| compound | symmetry | case | functional | remark | result |
|---|---|---|---|---|---|
| YNi3 on 3C-SiC(001) | - | - | ML-r²SCAN | - | energy per unit interface area 1.3 J/m² |
| CsNdMgTe₃ | P-1, no. 2 | - | ML-r²SCAN | - | optical dielectric constant calculated with r2SCAN 5.4 |
| GaN(000-1) covered by MgPd | - | - | ML-r²SCAN | - | energy per unit interface area 1.5 J/m² |
| SnHg₂Te₂S₂ | P-1, no. 2 | - | ML-r²SCAN | without LO-TO splitting | maximum zone-center phonon frequency (no LO-TO splitting) 320 1/cm |
| La₃Bi₅O₈I₄Cl₄ | Cmm2, no. 35 | point defect Tb(Bi) | an ML model of the study of a defect (r²SCAN+rVV10, against HSE06's band edges, with one trapped carrier's self-interaction removed) | further charges may be stable | defect formation energy at mid-gap under the most favorable growth conditions 0.3 eV |
| Bi(0001)/monolayer BiOCl | - | - | ML-r²SCAN+rVV10 with HSE06 band edges | this method failed a lab check | φ_Bn -0.2 eV |
| AcSc(BO₃)₂ | R-3, no. 148 | point defect Ni(Sc) | ML-r²SCAN with HSE06 band edges | further charges may be stable | E(-1/0) - E_VBM 1.6 eV |
| boron phosphide | P6₃mc, no. 186 | point defect C(P), growth conditions giving the lowest defect formation energy | ML-r²SCAN with HSE06 band edges | further charges may be stable | ΔH_f (E_F = E_VBM + E_g/2) 1.4 eV |
| TiN(001) on a Li₂O(111) substrate | - | - | ML-r²SCAN+rVV10 | this method failed a lab check | work of separation 0.7 J/m² |
| amorphous Sb65Si31Zn4 oxide | - | - | ML-r²SCAN+rVV10 | a learned potential made the glass | gravimetric density 4.6 g/cm³ |
| ZnCd3Pb2Se6 | P4/mmm | - | ML-r²SCAN+rVV10 | - | compression modulus 65 GPa |
| InSiTe | R-3m, no. 166 | point defect La(Te) | ML-HSE06 | further charges may be stable | E(0/+1) - E_VBM 0.3 eV |
| orthorhombic PtSi(011) on top of cubic KCl(100) | - | - | ML-r²SCAN+rVV10 | this method failed a lab check | work of separation 0.3 J/m² |
| SnBr | C2/m, no. 12 | - | ML-r²SCAN+rVV10 | - | m_h* 0.32 mₑ |
| Si0.09375Ge0.90625/AlAs on Al0.6875Ga0.3125As(001) | - | - | ML-HSE06 + SOC | this method failed a lab check | CBO (second layer − the first layer) 0.0 eV |
| Rb2AgTaS4 | Fddd | - | ML-r²SCAN+rVV10 | - | electron effective mass m* 2.6 mₑ |